Surrogate-model predictions

- Im-3m K(110) on P63/mmc CuAlO2(10-10): ML-r2SCAN+rVV10 (remark: this method failed a lab check: work of separation) work of separation W_sep 0.67 J/m²
- P6/mmm ThIr5(0001) on Fm-3m Cu(111): ML-r2SCAN+rVV10 work of separation W_sep 4.15 J/m²
- Im-3m Nb(110) on Cmcm KCuO2(010): ML-r2SCAN+rVV10 (remark: this method failed a lab check: work of separation) work of separation W_sep 0.3 J/m²
- cubic GaAs(110) covered by hexagonal TiB2(10-11): ML-r2SCAN+rVV10 (remark: this method failed a lab check: work of separation) work of separation W_sep 1.57 J/m²
- Pm-3m VRh3(111) on Pm-3m Sc3InN(111): ML-r2SCAN+rVV10 work of separation W_sep 4.29 J/m²
- C-type Ho2O3(110) covered by tetragonal Sn(101): ML-r2SCAN+rVV10 (remark: this method failed a lab check: work of separation) work of separation W_sep 0.89 J/m²
- TaB(101)/Ca(001) interface: ML-r2SCAN+rVV10 (remark: this method has passed no lab check, and failed one on pairs that react) work of separation W_sep 2.25 J/m²
- orthorhombic MgTi2O5(001) covered by orthorhombic TiGe2(010): ML-r2SCAN+rVV10 (remark: this method failed a lab check: work of separation) work of separation W_sep 0.82 J/m²
- rhombohedral MgPdF6(0001) covered by rhombohedral Y2C(0001): ML-r2SCAN+rVV10 (remark: this method failed a lab check: work of separation) work of separation W_sep 7.71 J/m²
- tetragonal LaOCl(001) covered by tetragonal InGaAs2(100) [zincblende (110)]: ML-r2SCAN+rVV10 work of separation W_sep 0.36 J/m²
- P-6m2 TaN(10-10) on I41/amd WB(001): ML-r2SCAN+rVV10 work of separation W_sep 1.56 J/m²
- orthorhombic SrNbO3(010) covered by D03 Fe3Al(100): ML-r2SCAN+rVV10 work of separation W_sep 3.67 J/m²
- tetragonal Ti5Te4(100) covered by trigonal Ni2In3(0001): ML-r2SCAN+rVV10 work of separation W_sep 1.05 J/m²
- cubic AlAs(110) covered by hexagonal InGaO3(11-20): ML-r2SCAN+rVV10 work of separation W_sep 1.66 J/m²
- cubic ZrB12(111) covered by β-Ta2N(0001): ML-r2SCAN+rVV10 work of separation W_sep 8.8 J/m²
- paraelectric BaAl2O4(0001) covered by hexagonal LaCu2(10-11): ML-r2SCAN+rVV10 (remark: this method failed a lab check: work of separation) work of separation W_sep 1.59 J/m²